Estimated by a model fitted to DFT

BeO, W atom at an interstitial site carrying total charge +2, wurtzite by surrogate r2SCAN -> activation energy for migration 2.01 eV
MoS2 (P63/mmc), W_int with charge +1, bulk 2H by surrogate r2SCAN -> hopping barrier for long-range diffusion 1.24 eV
TiO2 (P42/mnm), Bi migration by the interstitial mechanism, rutile, charge +1 by ML-predicted r2SCAN -> rate-limiting migration barrier 1.32 eV
LiTaO3 (R3c), interstitial Pd diffusion, rhombohedral, charge 0 by ML-r2SCAN -> migration enthalpy 0.64 eV
GaP (F-43m), interstitial Te diffusion, zinc-blende, charge +2 by ML-r2SCAN -> rate-limiting migration barrier 1.4 eV
rock-salt MgO, Nb_Mg–V_Mg complex, q = +1 by ML-r2SCAN -> migration barrier 3.57 eV
Al2O3, Fe(i) with charge +2, θ-phase by estimated r2SCAN -> migration barrier 0.57 eV
3C-SiC, Co interstitial in the +1 charge state by ML-predicted r2SCAN -> energy barrier for diffusion (excluding formation) 2.74 eV
Sc2O3 (Ia-3), S migration by the interstitial mechanism, bixbyite, charge -2 by ML-HSE06 -> rate-limiting migration barrier 1.83 eV
WSe2, B on interstitial sites with charge +1, bulk 2H by estimated r2SCAN -> hopping barrier for long-range diffusion 1.04 eV
InGaAs2 (P-4m2), +1 state of Al atom at an interstitial site, ordered zinc-blende by ML-predicted HSE06 -> migration barrier 0.96 eV
ZrO2, interstitially diffusing Si [0], tetragonal by ML-estimated r2SCAN -> energy barrier for diffusion (excluding formation) 1.31 eV
zinc-blende GaAs, Br_As-V_As pair in charge state -2 by estimated r2SCAN -> energy barrier for diffusion (excluding formation) 2.84 eV
rutile SnO2, -6 state of Ba_Sn bound to a nearest-neighbour Sn vacancy by surrogate r2SCAN -> migration barrier 2.9 eV
TaN (P-6m2), aluminum hopping via vacancies, WC-type, on N's site, paired with a vacancy of N by ML-predicted r2SCAN -> migration energy 5.03 eV
CaF2 (Fm-3m), In migration by the interstitial mechanism, fluorite-type, charge +1 by ML-HSE06 -> rate-limiting migration barrier 1.06 eV